Surrogate-model predictions

Task: estimate the surrogate HSE06 result for As on Ge's site next to Ta on Ge's site in rutile GeO2 (remark: shallow levels aren't counted).
Answer: ε(+2/0) measured down from the conduction band edge 0.73 eV

Task: estimate the estimated HSE06 result for the fluorine interstitial paired with the vanadium interstitial in Si (remark: shallow levels aren't counted).
Answer: trap depth Ec − Et (+/0) 0.47 eV

Q: What does ML-estimated HSE06 give for the first-neighbour pair formed by an extra Li atom between lattice sites and substitutional La on the Hf site in polar orthorhombic HfO2 (remark: shallow levels aren't counted)?
A: The transition level below conduction band (-2/-3) is 0.05 eV.

Q: What does estimated HSE06 give for Ga on the O site next to Y substituting for Ce in fluorite CeO2 (remark: shallow levels aren't counted)?
A: The charge transition level (0/-1) below the conduction band minimum is 0.94 eV.

Q: What does ML-estimated HSE06 give for the Cl_C-Na_i complex in 4H-SiC in P63mc (remark: shallow levels aren't counted)?
A: The transition level below conduction band (+2/+1) is 1.07 eV.

Q: What does ML-HSE06 give for interstitial Ni paired with substitutional N on the O site at nearest-neighbour distance in θ-Al2O3 (remark: shallow levels aren't counted)?
A: The charge transition level (0/-1) below the conduction band minimum is 1.97 eV.

Q: What does ML-HSE06 give for a complex of C at a site normally held by Ga and Cu substituting for Ga at nearest-neighbour separation in ZB GaAs (remark: shallow levels aren't counted)?
A: The charge transition level (0/-1) below the conduction band minimum is 1.06 eV.

Task: estimate the ML-predicted HSE06 result for a complex of C occupying one O site and a vacancy left by a missing O atom at nearest-neighbour separation in anatase TiO2 in I41/amd (remark: shallow levels aren't counted).
Answer: transition level below conduction band (+6/+3) 0.68 eV

Task: estimate the estimated HSE06 result for one Ni atom in an interstitial position and one F atom in place of a host N atom side by side in bulk hexagonal BN (remark: shallow levels aren't counted).
Answer: -1/-2 level below the conduction band minimum 0.16 eV

Q: What does ML-HSE06 give for the Ba_Zr substitutional defect paired with C on the Zr sublattice at nearest-neighbour distance in monoclinic ZrO2 in P21/c (remark: shallow levels aren't counted)?
A: The transition level below conduction band (0/-2) is 3.27 eV.

Q: What does ML-predicted HSE06 give for a Li atom at an interstitial site beside an O vacancy in alpha-quartz SiO2 (remark: shallow levels aren't counted)?
A: The +1/0 transition level relative to the CBM (downward) is 1.87 eV.

Q: What does estimated HSE06 give for Be on In's site next to N on O's site in bixbyite In2O3 (remark: shallow levels aren't counted)?
A: The +1/-1 transition level relative to the CBM (downward) is 0.2 eV.

Task: estimate the surrogate HSE06 result for Si at a site normally held by Sn and the Al-on-Sn substitution side by side in rutile SnO2 in P42/mnm (remark: shallow levels aren't counted).
Answer: ε(+1/0) measured down from the conduction band edge 2.26 eV

Task: estimate the ML-estimated HSE06 result for Hf on the Mg sublattice immediately neighbouring a single C atom replacing Mg in rock-salt MgO (remark: shallow levels aren't counted).
Answer: +1/0 transition level relative to the CBM (downward) 1.81 eV

Task: estimate the ML-HSE06 result for a complex of interstitial Fe and N occupying one O site at nearest-neighbour separation in hexagonal La2O3 (remark: shallow levels aren't counted).
Answer: distance of the +7/+6 level below the conduction band 4.24 eV

Q: What does ML-HSE06 give for the Cl_O-Ni_i pair in B4 ZnO (remark: shallow levels aren't counted)?
A: The CBM-referenced depth of ε(+2/+1) is 0.83 eV.

Q: What does estimated HSE06 give for indium on the germanium site next to a chromium interstitial in germanium (remark: shallow levels aren't counted)?
A: The CBM-referenced depth of ε(+1/0) is 0.34 eV.

Task: estimate the ML-HSE06 result for a complex of a single Mg atom replacing C and an interstitial Mn atom at nearest-neighbour separation in diamond (C) (remark: shallow levels aren't counted).
Answer: transition level below conduction band (0/-1) 1.66 eV

Q: What does ML-HSE06 give for a complex of W on the Hf site and a Li interstitial in Hf0.5Zr0.5O2 in hafnia's polar orthorhombic form, with Hf and Zr in alternate (001) planes (remark: shallow levels aren't counted)?
A: The charge transition level (+1/0) below the conduction band minimum is 1.08 eV.

Task: estimate the ML-estimated HSE06 result for As on Si's site next to Ni on Ge's site in zinc-blende SiGe (an ordered alloy) (remark: shallow levels aren't counted).
Answer: E_C − ε(0/-1) 0.59 eV

Q: What does surrogate HSE06 give for a complex of a C_O substitution and a F_i interstitial in monoclinic Ga2O3 (remark: shallow levels aren't counted)?
A: The transition level below conduction band (+4/+3) is 3.17 eV.

Task: estimate the ML-HSE06 result for the 1NN complex of the Be-on-Si substitution with C on the N sublattice in beta-Si3N4 (remark: shallow levels aren't counted).
Answer: ε(+3/+2) measured down from the conduction band edge 5.31 eV

Q: What does ML-HSE06 give for Ag on Ga's site next to Ca on In's site in InGaZnO4 in P2/m (an ordered alloy) (remark: shallow levels aren't counted)?
A: The transition level below conduction band (0/-1) is 2.17 eV.

Q: What does estimated HSE06 give for a complex of yttrium in place of one silicon atom and a nickel atom at an interstitial site in orthorhombic Si2N2O (remark: shallow levels aren't counted)?
A: The depth of the +1/0 level below the CBM is 5.35 eV.